In addition, the ML-estimated Poisson ratio of Cu0.02Au0.98 is 0.40.

In addition, the ML-estimated Poisson ratio of Zr0.7Ti0.3C0.964 is 0.19.

In addition, the ML-estimated Poisson ratio of SeAgF5 is 0.32.